Machine-learning estimates, not calculations

## Pm-3m NbRh3(100) on P-6m2 WN(0001)
ML-predicted r2SCAN+rVV10 results
ideal work of separation: 6 J/m2

## SrY2O4(001) [Pnma]/CuI(110) [F-43m]
ML-predicted r2SCAN+rVV10 results
ideal work of separation: 0.5 J/m2

## Mo3Si(110) [Pm-3n]/Ca3BiN(110) [Pm-3m]
ML-predicted r2SCAN+rVV10 results
remark: this method failed a lab check: work of separation
ideal work of separation: 2.8 J/m2

## Cu(110) [Fm-3m]/PdCoO2(0001) [R-3m]
ML-predicted r2SCAN+rVV10 results
ideal work of separation: 4.2 J/m2

## PtO2(010) [Pnnm]/CaTe(100) [Fm-3m]
ML-predicted r2SCAN+rVV10 results
ideal work of separation: 1.5 J/m2

## NbGa3(001) [I4/mmm]/C(100) [Fd-3m]
ML-predicted r2SCAN+rVV10 results
remark: this method failed a lab check: work of separation
ideal work of separation: 4.9 J/m2

## YbIn(110) [Pm-3m]/Ta2C(0001) [P-3m1]
ML-predicted r2SCAN+rVV10 results
ideal work of separation: 3 J/m2

## Ni3P(101) [I-4]/MgCu2(111) [Fd-3m]
ML-predicted r2SCAN+rVV10 results
ideal work of separation: 3 J/m2

## Pt(001)/MnP-structured NiSi(111)
ML-predicted r2SCAN+rVV10 results
remark: this method has passed no lab check, and failed one on pairs that react
ideal work of separation: 4.4 J/m2

## Pd3S(001) [Cmcm]/Sc3InN(110) [Pm-3m]
ML-predicted r2SCAN+rVV10 results
ideal work of separation: 3.9 J/m2

## YRh2(111) [Fd-3m]/Ba5Sb4(201) [Cmce]
ML-predicted r2SCAN+rVV10 results
remark: this method failed a lab check: work of separation
ideal work of separation: 1.7 J/m2

## F-43m GaP(110) on Fd-3m ZnAl2O4(110)
ML-predicted r2SCAN+rVV10 results
ideal work of separation: 1.2 J/m2

## Fe4N(100) [Pm-3m]/LuMg(110) [Pm-3m]
ML-predicted r2SCAN+rVV10 results
ideal work of separation: 2.8 J/m2

## Sr(001)/Ga-terminated 211 MAX-structured Ti2GaC(0001)
ML-predicted r2SCAN+rVV10 results
remark: this method has passed no lab check, and failed one on pairs that react
ideal work of separation: 1.6 J/m2

## TaN(10-11) [P-62m]/TmOI(001) [P4/nmm]
ML-predicted r2SCAN+rVV10 results
remark: this method failed a lab check: work of separation
ideal work of separation: 0.6 J/m2

## Ce(111)/rock salt-structured NbN(001)
ML-predicted r2SCAN+rVV10 results
remark: this method has passed no lab check, and failed one on pairs that react
ideal work of separation: 2.6 J/m2

## Be(10-10) [P63/mmc]/Sr2NBr(10-11) [R-3m]
ML-predicted r2SCAN+rVV10 results
remark: this method failed a lab check: work of separation
ideal work of separation: 0.8 J/m2

## Ta(100) [Im-3m]/BaZnOS(010) [Cmcm]
ML-predicted r2SCAN+rVV10 results
remark: this method failed a lab check: work of separation
ideal work of separation: 1.2 J/m2

## Ba3SnO(100) [Pm-3m]/Nb3B4(101) [Immm]
ML-predicted r2SCAN+rVV10 results
ideal work of separation: 2.2 J/m2

## NbN(10-12) [P-6m2]/InGaO3(10-12) [P63/mmc]
ML-predicted r2SCAN+rVV10 results
remark: this method failed a lab check: work of separation
ideal work of separation: 3.4 J/m2

## C2/m HgCdO2(11-1) on C2/c BiO2(11-1)
ML-predicted r2SCAN+rVV10 results
ideal work of separation: 0.7 J/m2

## CoPt(100) [P4/mmm]/MgBr2(0001) [P-3m1]
ML-predicted r2SCAN+rVV10 results
remark: this method failed a lab check: work of separation
ideal work of separation: 0.4 J/m2

## Pnma ZrPtGe(001) on I4/mmm In(101)
ML-predicted r2SCAN+rVV10 results
ideal work of separation: 2.3 J/m2

## Tl(0001)/fluorite-structured SrF2(110)
ML-predicted r2SCAN+rVV10 results
remark: this method failed a lab check: a work of adhesion's change between two substrates
ideal work of separation: 0.3 J/m2

## Cr(110)/tugarinovite-structured WO2(100)
ML-predicted r2SCAN+rVV10 results
remark: this method has passed no lab check, and failed one on pairs that react
ideal work of separation: 2.9 J/m2

## Fdd2 Y3Ge5(010) on Pnma SrZnO2(001)
ML-predicted r2SCAN+rVV10 results
remark: this method failed a lab check: work of separation
ideal work of separation: 1.6 J/m2

## Au(111) [Fm-3m]/CuAl2(211) [I4/mcm]
ML-predicted r2SCAN+rVV10 results
ideal work of separation: 2.6 J/m2

## LaOS(111) [Cmce]/BiSe2(10-1) [C2/m]
ML-predicted r2SCAN+rVV10 results
ideal work of separation: 0.9 J/m2

## I4/mcm Co2B(101) on Pnnm PtGe2(101)
ML-predicted r2SCAN+rVV10 results
ideal work of separation: 2.9 J/m2

## K(100) [Im-3m]/NbIr(110) [P4/mmm]
ML-predicted r2SCAN+rVV10 results
ideal work of separation: 1.1 J/m2

## Ni3N(0001) [P6322]/ThCu2P2(0001) [P-3m1]
ML-predicted r2SCAN+rVV10 results
remark: this method failed a lab check: work of separation
ideal work of separation: 2.8 J/m2

## Re(0001) [P63/mmc]/NdBO3(011) [Pnma]
ML-predicted r2SCAN+rVV10 results
remark: this method failed a lab check: work of separation
ideal work of separation: 1.1 J/m2